Surrogate-model predictions

1. anatase TiO<sub>2</sub>, Ca on the Ti site adjacent to Li on the Ti site: ML-predicted HSE06 hybrid DFT (remark: shallow levels aren't counted) transition level above valence band (-2/-3) 1.59 eV
2. α-quartz SiO<sub>2</sub>, Sn on the Si site adjacent to an interstitial K atom: ML-estimated HSE06 hybrid DFT (remark: shallow levels aren't counted) transition level above valence band (+1/-1) 4.98 eV
3. α-BeO, Hf on the Be site adjacent to Mg on the Be site: surrogate HSE06 hybrid DFT (remark: shallow levels aren't counted) transition level above valence band (+1/0) 6.46 eV
4. 2H-WSe2 (space group P63/mmc), vacancy of W next to interstitial F: ML-estimated HSE06 hybrid DFT (remark: shallow levels aren't counted) transition level above valence band (-2/-3) 1.25 eV
5. diamond cubic Si (space group Fd-3m), interstitial C next to interstitial Na: surrogate HSE06 hybrid DFT (remark: shallow levels aren't counted) transition level above valence band (0/-1) 1.09 eV
6. wurtzite AlN, Sn on the Al site adjacent to Zr on the Al site: ML-estimated HSE06 hybrid DFT (remark: shallow levels aren't counted) transition level above valence band (0/-1) 4.63 eV
7. α-Al<sub>2</sub>O<sub>3</sub>, C on the O site adjacent to P on the Al site: ML-estimated HSE06 hybrid DFT (remark: shallow levels aren't counted) transition level above valence band (0/-2) 5.87 eV
8. Hf1 O2 (space group Pca2<sub>1</sub>), N on the O site adjacent to Sc on the Hf site: surrogate HSE06 hybrid DFT (remark: shallow levels aren't counted) transition level above valence band (+1/0) 2.06 eV
9. Hf1 O4 Si1 (space group I4<sub>1</sub>/amd), Ga on the Hf site adjacent to Na on the Hf site: ML-predicted HSE06 hybrid DFT (remark: shallow levels aren't counted) transition level above valence band (-3/-4) 2.23 eV
10. ordered Hf<sub>0.5</sub>Zr<sub>0.5</sub>O<sub>2</sub> (space group Pc), Ga on the Hf site adjacent to Ta on the Zr site, an ordered alloy: estimated HSE06 hybrid DFT (remark: shallow levels aren't counted) transition level above valence band (-1/-2) 5.14 eV
11. 3C-SiC (space group F-43m), Cd on C's site next to Sb on Si's site: ML-estimated HSE06 hybrid DFT (remark: shallow levels aren't counted) transition level above valence band (0/-1) 1.25 eV
12. wurtzite GaN (space group P63mc), Li on Ga's site next to interstitial O: ML-predicted HSE06 hybrid DFT (remark: shallow levels aren't counted) transition level above valence band (+2/+1) 0.02 eV
13. beta-Si3N4 (space group P63/m), O on N's site next to interstitial Mn: ML-predicted HSE06 hybrid DFT (remark: shallow levels aren't counted) transition level above valence band (+3/+2) 0.69 eV
14. sinoite (Si<sub>2</sub>N<sub>2</sub>O), As on the O site adjacent to an interstitial H atom: ML-estimated HSE06 hybrid DFT (remark: shallow levels aren't counted) transition level above valence band (+1/0) 1.12 eV
15. ZB InP, Be on the In site adjacent to Ga on the P site: ML-estimated HSE06 hybrid DFT (remark: shallow levels aren't counted) transition level above valence band (+1/0) 0.46 eV
16. monoclinic ZrO<sub>2</sub>, C on the O site adjacent to C on the Zr site: ML-HSE06 hybrid DFT (remark: shallow levels aren't counted) transition level above valence band (+6/+4) 1.77 eV
17. rhombohedral LaAlO3 (space group R-3c), Sn on La's site next to interstitial Ni: ML-predicted HSE06 hybrid DFT (remark: shallow levels aren't counted) transition level above valence band (+5/+4) 0.58 eV
18. diamond (C), P substitutional adjacent to an interstitial Mn atom: ML-predicted HSE06 hybrid DFT (remark: shallow levels aren't counted) transition level above valence band (+3/+2) 0.85 eV
19. ZrSiO4 (space group I41/amd), Hf on Zr's site next to Sn on Si's site: ML-HSE06 hybrid DFT (remark: shallow levels aren't counted) transition level above valence band (+1/0) 0.15 eV
20. rutile SnO<sub>2</sub>, Ca on the Sn site adjacent to In on the Sn site: ML-HSE06 hybrid DFT (remark: shallow levels aren't counted) transition level above valence band (+1/0) 0.37 eV
21. cubic BN, C on the N site adjacent to Zn on the B site: estimated HSE06 hybrid DFT (remark: shallow levels aren't counted) transition level above valence band (-1/-2) 2.83 eV
22. beta-Ga2O3 (space group C2/m), S on O's site next to Ta on Ga's site: ML-estimated HSE06 hybrid DFT (remark: shallow levels aren't counted) transition level above valence band (+2/+1) 3.19 eV
23. CaF2 (space group Fm-3m), Be on Ca's site next to O on F's site: ML-HSE06 hybrid DFT (remark: shallow levels aren't counted) transition level above valence band (+2/+1) 1.28 eV
24. α-quartz GeO<sub>2</sub>, In on the Ge site adjacent to Lu on the Ge site: ML-estimated HSE06 hybrid DFT (remark: shallow levels aren't counted) transition level above valence band (+1/0) 1.2 eV
25. diamond-cubic Ge (space group Fd-3m), P on Ge's site next to interstitial Na: ML-predicted HSE06 hybrid DFT (remark: shallow levels aren't counted) transition level above valence band (+2/0) 0.52 eV